Estimates for ideal, clean interfaces

Crystal, Method, Work of separation [J/m²]
Fm-3m Pt(111) on P63/mmc ZrNi3(0001), surrogate r²SCAN+rVV10, 4.8